Ru2H3 (P63/mmc) / ML-PBEsol / intrinsic resistivity at 300 K 10.5 μΩ·cm
hexagonal Ir₃W (#194) / ML-r2SCAN / intrinsic resistivity at 300 K 17.3 μΩ·cm
Ti5Fe4In (P42) / ML-r2SCAN / intrinsic resistivity at 300 K 27.5 μΩ·cm
hexagonal Sn₃Ti₅C (#193) / ML-r2SCAN / intrinsic resistivity at 300 K 78 μΩ·cm
SiCuAl4 (P4/mmm) / ML-r2SCAN / intrinsic resistivity at 300 K 7.8 μΩ·cm
cubic AlSc₃Sb (#221) / ML-r2SCAN / intrinsic resistivity at 300 K 36.4 μΩ·cm
Si4Ni3Sb4Ir2Pd (P4mm) / ML-r2SCAN / intrinsic resistivity at 300 K 22.1 μΩ·cm
hexagonal LaC₉ (#191) / ML-r2SCAN / intrinsic resistivity at 300 K 13.0 μΩ·cm
monoclinic HfAs (#9) / ML-PBEsol with spin–orbit coupling / intrinsic resistivity at 300 K 46.3 μΩ·cm
Ta6MnAl2C2N (P31m) / ML-PBEsol / intrinsic resistivity at 300 K 49 μΩ·cm
triclinic PdIr₇Fe₈ (#2) / ML-r2SCAN / intrinsic resistivity at 300 K 47 μΩ·cm
TiAsS (Immm) / ML-r2SCAN / intrinsic resistivity at 300 K 43.8 μΩ·cm
cubic In₃Y (#221) / ML-r2SCAN / intrinsic resistivity at 300 K 13.1 μΩ·cm
rhombohedral Li₂Na₂Ge₁₅ (#166) / ML-r2SCAN / intrinsic resistivity at 300 K 55 μΩ·cm
orthorhombic Cu₁₄Ca₁₀Li₇SbP₁₄ (#71) / ML-r2SCAN / intrinsic resistivity at 300 K 39.4 μΩ·cm
CeAg2Si2 (I4/mmm) / ML-r2SCAN / intrinsic resistivity at 300 K 19.9 μΩ·cm